Surrogate-model predictions

With ML-r2SCAN, we obtain for substitutional Na on the Al sublattice diffusing with a Al vacancy in the -5 charge state in Al2O3 (corundum) a long-range migration barrier of 2.48 eV.
With ML-estimated r2SCAN, we obtain for Nb migration by the interstitial mechanism in SiC in P63mc (4H, charge 0) a migration barrier of 2.31 eV.